Predictions of a model fitted to DFT for known or invented materials (not first-principles results):

GaRu2PbB3O11 [P63mc] / ML-r²SCAN / bulk elastic modulus: 176 GPa
CaZnAl intermetallic [Pnma], (001) surface plane / ML-r²SCAN / surface energy σ: 0.97 J/m²
1T-TaS2/1L-ZrNCl contact / ML-r2SCAN+rVV10 / work of adhesion W_adh for rigid separation: 0.24 J/m²
Gd8In7MoO24 (gadolinium indium molybdenum oxide) [P-1] / ML-r²SCAN / predicted bandgap energy: 1.13 eV